These calculated values have been blurred a little, so none is exact

Within approximate HSE06, a missing Al atom beside Si in place of one Al atom in theta-Al2O3 (remark: the host may rearrange around Si_Al–v_Al(0)) is found to have a binding energy for all-neutral constituents of 5.93 eV.